Q: What does ML-DFT (r2SCAN) give for tetragonal Zn2Al3Mn3Mg4 (P4/nmm, No. 129)?
A: The ħω_p is 3.89 eV.

Task: estimate the ML-r²SCAN+U and HSE06 result for monoclinic lithium cobalt vanadate (C2/c, No. 15).
Answer: static k value 10.1